Predictions of a model fitted to DFT for real and hypothetical materials:

Compound; Symmetry; Theory; Remark; Result
monoclinic BaSnS2; P2_1/c; ML-r2SCAN+rVV10; -; CBM effective mass 0.54 m₀
Al2O3 with a Ba3Sb metal gate; -; ML-r2SCAN meta-GGA; a learned potential made the glass; ideal work of separation with unrelaxed surfaces 2.23 J/m2
monoclinic Na5AgF6; C2/m; ML-r2SCAN meta-GGA; -; total (electronic + ionic) dielectric constant 6.39
monoclinic K15GaCu3SiSb7; P2_1/c; ML-r2SCAN+rVV10; -; valence-band hole effective mass 5.6 m₀